crystal; theory; remark; result
In0.5625Al0.0625Ga0.375As/InAs0.3125P0.6875 on In0.875Al0.125As(001); ML-HSE06 with spin–orbit coupling; this method failed a lab check; conduction band lineup (InAs0.3125P0.6875 measured from In0.5625Al0.0625Ga0.375As) 0.19 eV
MgS0.1875Se0.8125/Hg0.4375Mg0.5625Se on InAs(110); ML-HSE06 with spin–orbit coupling; this method failed a lab check; conduction band lineup (Hg0.4375Mg0.5625Se measured from MgS0.1875Se0.8125) -1.11 eV
interface of In0.0625Al0.9375As0.3125Sb0.6875 with In0.4375Ga0.5625As0.8125Sb0.1875, coherently strained to (001)-oriented GaSb; ML-HSE06 with spin–orbit coupling; this method failed a lab check; conduction band lineup (In0.4375Ga0.5625As0.8125Sb0.1875 measured from In0.0625Al0.9375As0.3125Sb0.6875) -1.08 eV
interface of In0.1875Ga0.8125As0.375Sb0.625 with In0.125Al0.875As0.125Sb0.875, coherently strained to (110)-oriented GaSb; ML-HSE06 with spin–orbit coupling; this method failed a lab check; conduction band lineup (In0.125Al0.875As0.125Sb0.875 measured from In0.1875Ga0.8125As0.375Sb0.625) 0.94 eV
interface of Zn0.125Cd0.1875Mg0.6875Te with HgxMg1−xTe (x = 0.6875), coherently strained to (110)-oriented CdTe; ML-HSE06 with spin–orbit coupling; this method failed a lab check; conduction band lineup (Hg0.6875Mg0.3125Te measured from Zn0.125Cd0.1875Mg0.6875Te) -1.19 eV
interface of ZnS1−xTex (x = 0.3125) with GaAs1−xSbx (x = 0.1875), coherently strained to (110)-oriented GaAs; ML-HSE06 with spin–orbit coupling; this method failed a lab check; conduction band lineup (GaAs0.8125Sb0.1875 measured from ZnS0.6875Te0.3125) -0.05 eV
interface of InxAl1−xSb (x = 0.5) with Hg0.1875Cd0.8125S0.4375Te0.5625, coherently strained to (001)-oriented In0.875Al0.125Sb; ML-HSE06 with spin–orbit coupling; this method failed a lab check; conduction band lineup (Hg0.1875Cd0.8125S0.4375Te0.5625 measured from In0.5Al0.5Sb) -0.68 eV
interface of InxAl1−xAs (x = 0.5625) with In0.6875Al0.3125As0.1875P0.8125, coherently strained to (001)-oriented ZnSe; ML-HSE06 with spin–orbit coupling; this method failed a lab check; conduction band lineup (In0.6875Al0.3125As0.1875P0.8125 measured from In0.5625Al0.4375As) 0.17 eV